{"compound": "C18H28N2O2", "space_group": "Pnma, orthorhombic", "method": "ML-r²SCAN", "effective mass of holes [m0]": 8.9}
{"compound": "HoMnPS", "space_group": "P3m1", "method": "ML-r²SCAN+rVV10", "effective mass of holes [m0]": 1.24}
{"compound": "AlGa7N8", "space_group": "P-1, triclinic", "method": "ML-HSE06 with spin-orbit coupling where it matters, averaged at 300 K, over all directions", "⟨m_h*⟩ (HSE06) [m0]": 1.35}
{"compound": "Cl13In3Na2Sr4", "space_group": "P-1, triclinic", "method": "ML-r²SCAN", "effective mass of holes [m0]": 4.1}
{"compound": "Ti3Ga2Si3Bi2O18", "space_group": "P-3m1", "method": "ML-r²SCAN", "effective mass of holes [m0]": 1.99}
{"compound": "ClHg3I12Sb4Te", "space_group": "P-31m, trigonal", "method": "ML-r²SCAN+rVV10", "effective mass of holes [m0]": 1.33}
{"compound": "Al2Br8CsRb", "space_group": "R-3, rhombohedral", "method": "ML-r²SCAN+rVV10", "effective mass of holes [m0]": 8.0}
{"compound": "As2F6Mg3O6Sb2", "space_group": "Fmm2, orthorhombic", "method": "ML-r²SCAN+rVV10", "effective mass of holes [m0]": 3.3}
{"compound": "Br2GaI3Mn", "space_group": "C2/m, monoclinic", "method": "ML-r²SCAN+U+rVV10", "effective mass of holes [m0]": 2.20}
{"compound": "NpBr3Cl", "space_group": "Pmma", "method": "ML-r²SCAN+rVV10", "effective mass of holes [m0]": 5.4}
{"compound": "O10Sn2Ti3", "space_group": "I4mm, tetragonal", "method": "ML-r²SCAN+U", "effective mass of holes [m0]": 1.94}
{"compound": "La3Th3PaO13", "space_group": "R3m", "method": "ML-r²SCAN", "effective mass of holes [m0]": 2.86}
{"compound": "AlTa3N6", "space_group": "Pnma", "method": "ML-r²SCAN", "effective mass of holes [m0]": 1.03}
{"compound": "H26C35Cl6O7", "space_group": "Pmn2_1, orthorhombic", "method": "ML-r²SCAN+rVV10", "effective mass of holes [m0]": 9.0}
{"compound": "Cl34La12O", "space_group": "P-1, triclinic", "method": "ML-r²SCAN", "effective mass of holes [m0]": 9.7}
{"compound": "AlB2Fe2Ga2InO12", "space_group": "Cm, monoclinic", "method": "ML-r²SCAN", "effective mass of holes [m0]": 5.5}